Surrogate-model predictions for real and hypothetical materials (not first-principles results)

[ML-r2SCAN meta-GGA] La3N2Au in P4/mmm, tetragonal: elastic constant (C12) = 67 GPa
[ML-r2SCAN+D4] KScSe2 in P63/mmc, hexagonal: Young's modulus = 72 GPa
[ML-BEEF-vdW] Pb4La4Th5O20 in Pnn2: volume = 16.8 Å³/atom
[ML-r2SCAN+U shifted to the HSE06 gap] Rb2NaNi2F7 in I4/mmm: Abbe number = 71